Q: What does ML-DFT-r2SCAN give for Ag8AuZn2 (C2/m)?
A: The enthalpy of formation is -0.02 eV atom⁻¹.